Estimated by a model fitted to DFT

ML-estimated HSE06 run on BN (space group F-43m), C on N's site next to Se on N's site finished: binding energy E_b (C_N′ + Se_N^{•} → (C_N–Se_N)^{×}, energy released on pairing) = 0.73 eV
ML-predicted HSE06 run on C (space group Fd-3m), Ge on C's site next to interstitial Co finished: binding energy E_b (Ge_C^{×} + Co_i^{•} → (Ge_C–Co_i)^{•}, energy released on pairing) = -0.19 eV
ML-estimated HSE06 run on Cu2O (space group Pn-3m, #224), Zn–Hf defect pair (Zn_Cu–Hf_Cu) finished: binding energy E_b (Fermi energy at mid-gap, energy released on pairing) = -0.21 eV
ML-predicted HSE06 run on anatase TiO2 (space group I41/amd, #141), H–As defect pair (H_i–As_O) finished: binding energy E_b (As_O^{•••••••} + H_i^{•} → (As_O–H_i)^{••••••••}, energy released on pairing) = -0.33 eV
ML-HSE06 run on hexagonal La2O3 (space group P-3m1), As on La's site next to interstitial Na finished: binding energy E_b (As_La^{×} + Na_i^{•} → (As_La–Na_i)^{•}, energy released on pairing) = 0.44 eV
ML-predicted HSE06 run on Ge, F–N defect pair (F_i–N_Ge) finished: binding energy E_b (N_Ge^{•} + F_i′ → (N_Ge–F_i)^{×}, energy released on pairing) = 1.13 eV
surrogate HSE06 run on ferroelectric orthorhombic HfO2, Si–Sc defect pair (Si_Hf–Sc_Hf) finished: binding energy E_b (neutral pair from neutral constituents, energy released on pairing) = 0.62 eV
surrogate HSE06 run on rutile GeO2 (space group P42/mnm, #136), Y–Si defect pair (Y_Ge–Si_O) finished: binding energy E_b (neutral pair from neutral constituents, energy released on pairing) = 2.36 eV
surrogate HSE06 run on AlN, Ti–Fe defect pair (Ti_Al–Fe_Al) finished: binding energy E_b (neutral pair from neutral constituents, energy released on pairing) = 1.01 eV
estimated HSE06 run on GaN, N–Cd defect pair (N_i–Cd_Ga) finished: binding energy E_b (neutral pair from neutral constituents, energy released on pairing) = 2.36 eV
ML-predicted HSE06 run on beta-Si3N4, Ta–Nb defect pair (Ta_Si–Nb_Si) finished: binding energy E_b (Fermi energy at the conduction band edge, energy released on pairing) = 0.17 eV
ML-predicted HSE06 run on InGaZnO4 (space group P2/m), Si on Zn's site next to a vacancy of Ga, an ordered alloy finished: binding energy E_b (Si_Zn^{••} + V_Ga^{×} → (Si_Zn–V_Ga)^{••}, energy released on pairing) = 0.64 eV